These calculated values have been blurred a little, so none is exact.

The table lists the approximate r2SCAN+rVV10 interfacial cleavage energy for the interface between Ca(001) and rock salt-structured ScN(001) (remark: this method failed its lab check) as 0.73 J/m2.
For the metastable trap level E$_t$ − E$_v$ (2-/3-) of the Sc$_{\mathrm{Hf}}$–Sr$_{\mathrm{Hf}}$ complex in HfZrO$_4$ (HZO) (Pc, alloy in an ordered configuration), approximate HSE yields 1.9 eV.
The approximate HSE prediction for the ΔE$_{seg}$ (bulk Si → interface) of In replacing Ge or Si at the interface between Ge and the Si(001) substrate (1.69×10¹⁴ cm⁻²) is -0.56 eV.
As for Fm-3m Rh(111) on Fm-3m Al(111), the work of separation (WoS) with approximate r2SCAN+rVV10 comes out at 4.5 J/m2.
The entry for diffusion of tantalum-site palladium via tantalum vacancies in bcc tantalum records the approximate r²SCAN E$_a$ for diffusion as 4.36 eV.
We consider N in place of Ge or Si at the interface of Ge on Si0.25Ge0.75(001) (1.59×10¹⁴ per cm²) (remark: another sort of site lies lower; the alloy is an ordered stand-in), for which the approximate r²SCAN energy relative to the main interface site (Ge site, third atomic layer of Si$_{0.25}$Ge$_{0.75}$) is 0.01 eV.
The approximate r²SCAN result for the partition energy in GaAs relative to Ge of Cu as an interstitial at the interface of GaAs on Ge(001) (1.55×10¹⁴ per cm²) (remark: another sort of site lies lower) is about 0.19 eV.
Property: trap level E$_t$ − E$_v$ (1-/2-); system: the B$_{\mathrm{Ga}}$–V$_{\mathrm{Ga}}$ complex in wurtzite gallium nitride (P6$_3$mc) (remark: B_Ga–v_Ga can rearrange into a lower defect); approximate HSE value: 2.07 eV.
Property: barrier height for holes going from the bottom layer to the top layer; system: PtS2 on HfSSe (remark: this method failed a lab check: barrier for holes); approximate r2SCAN+rVV10 with HSE06 band edges value: 0.21 eV.
